In2SiSe [I-42d], Si on Se's site, in the growth that favours it most by ML-r²SCAN with HSE06 band edges (remark: further charges may be stable) => defect formation energy at mid-gap 1.38 eV
half-Heusler PtYSb, tin at the antimony position (SnSb), under the most favorable growth conditions for the defect by ML-r²SCAN with HSE06 band edges (remark: further charges may be stable) => defect formation energy at mid-gap -0.49 eV
Te [P3_121, No. 152], interstitial calcium (Ca_i) by an ML model of the study of a defect (r²SCAN+rVV10, against HSE06's band edges) (remark: further charges may be stable) => defect formation energy E_f (E_F at midgap, most favorable chemical potentials) 2.11 eV
Sn2SrO3 [C2/c, No. 15], oxygen monovacancy (VO), under the most favorable growth conditions for the defect by ML-r²SCAN with HSE06 band edges (remark: further charges may be stable) => defect formation energy at mid-gap 1.03 eV
La2SF4 [P42/mnm], F vacancy, in the growth that favours it most by ML-r²SCAN with HSE06 band edges (remark: further charges may be stable) => defect formation energy at mid-gap -0.33 eV
P2TeS6 [R3, No. 146], carbon at the sulfur position (CS), under the most favorable growth conditions for the defect by ML-r²SCAN+rVV10 with HSE06 band edges (remark: further charges may be stable) => defect formation energy at mid-gap 3.15 eV
ordered In0.5Ga0.5Sb [P-4m2, No. 115], nitrogen at the antimony position (NSb) by an ML model of the study of a defect (r²SCAN+rVV10, against HSE06's band edges) (remark: further charges may be stable) => defect formation energy E_f (E_F at midgap, most favorable chemical potentials) 2.33 eV
AlGaMgO4 [P4_122, No. 91], gallium monovacancy (VGa) by an ML model of the study of a defect (r²SCAN, against HSE06's band edges, with one trapped carrier's self-interaction removed) (remark: further charges may be stable) => defect formation energy E_f (E_F at midgap, most favorable chemical potentials) 4.70 eV
stibiocolumbite (NbSbO4), carbon at the oxygen position (CO), under the most favorable growth conditions for the defect by ML-r²SCAN with HSE06 band edges (remark: further charges may be stable) => defect formation energy at mid-gap 3.75 eV
Hf2MgO5 [Cmcm, No. 63], fluorine at the oxygen position (FO), under the most favorable growth conditions for the defect by ML-r²SCAN with HSE06 band edges (remark: further charges may be stable) => defect formation energy at mid-gap -1.13 eV
Sc2GeS5 [P-1, No. 2], interstitial hydrogen (H_i) by an ML model of the study of a defect (r²SCAN+rVV10, against HSE06's band edges) (remark: further charges may be stable) => defect formation energy E_f (E_F at midgap, most favorable chemical potentials) 0.90 eV
BiMg2KTe [Pnma, No. 62], interstitial chlorine (Cl_i) by an ML model of the study of a defect (r²SCAN, against HSE06's band edges, with one trapped carrier's self-interaction removed) (remark: further charges may be stable) => defect formation energy E_f (E_F at midgap, most favorable chemical potentials) 1.66 eV
CaSiO3 [Pnma, No. 62], carbon at the silicon position (CSi) by an ML model of the study of a defect (r²SCAN, against HSE06's band edges, with one trapped carrier's self-interaction removed) (remark: further charges may be stable) => defect formation energy E_f (E_F at midgap, most favorable chemical potentials) 3.30 eV
Cd6Mg3Po3P10 [Pnma, No. 62], lithium at the magnesium position (LiMg) by an ML model of the study of a defect (r²SCAN, against HSE06's band edges) (remark: further charges may be stable) => defect formation energy E_f (E_F at midgap, most favorable chemical potentials) 0.27 eV
ordered In0.125Ga0.875As [F-43m, No. 216], manganese at the gallium position (MnGa), under the most favorable growth conditions for the defect by ML-r²SCAN with HSE06 band edges (remark: further charges may be stable) => defect formation energy at mid-gap 0.42 eV
Sr4Ba3O7 [Immm, No. 71], erbium at the strontium position (ErSr), under the most favorable growth conditions for the defect by ML-r²SCAN with HSE06 band edges (remark: further charges may be stable) => defect formation energy at mid-gap -1.07 eV
TaBO4 [I4_1/amd, No. 141], interstitial hydrogen (H_i) by an ML model of the study of a defect (r²SCAN, against HSE06's band edges) (remark: further charges may be stable) => defect formation energy E_f (E_F at midgap, most favorable chemical potentials) 1.31 eV
NiZrO3 [R3c], interstitial O by an ML model of the study of a defect (r²SCAN, against HSE06's band edges) (remark: further charges may be stable) => defect formation energy E_f (E_F at midgap, most favorable chemical potentials) 2.14 eV
ordered Mg0.25Zn0.75Se [Pmn2_1, No. 31], indium at the zinc position (InZn) by an ML model of the study of a defect (r²SCAN+rVV10, against HSE06's band edges, with one trapped carrier's self-interaction removed) (remark: further charges may be stable) => defect formation energy E_f (E_F at midgap, most favorable chemical potentials) -0.04 eV
MgCdTe2 [Cm], Sb on Te's site, in the growth that favours it most by ML-r²SCAN+rVV10 with HSE06 band edges (remark: further charges may be stable) => defect formation energy at mid-gap 0.83 eV
Ag3PSe4 [Pmn2_1, No. 31], iodine at the selenium position (ISe), under the most favorable growth conditions for the defect by ML-r²SCAN with HSE06 band edges (remark: further charges may be stable) => defect formation energy at mid-gap 1.60 eV
In4Sc2Ca6O15 [C2/m, No. 12], lanthanum at the calcium position (LaCa) by an ML model of the study of a defect (r²SCAN, against HSE06's band edges, with one trapped carrier's self-interaction removed) (remark: further charges may be stable) => defect formation energy E_f (E_F at midgap, most favorable chemical potentials) -0.33 eV
CaKBr3 [P6_3/mmc, No. 194], barium at the potassium position (BaK), under the most favorable growth conditions for the defect by ML-r²SCAN+rVV10 with HSE06 band edges (remark: further charges may be stable) => defect formation energy at mid-gap -0.83 eV
In4GeS4 [Pa-3], Ba on In's site by an ML model of the study of a defect (r²SCAN, against HSE06's band edges, with one trapped carrier's self-interaction removed) (remark: further charges may be stable) => defect formation energy E_f (E_F at midgap, most favorable chemical potentials) 2.61 eV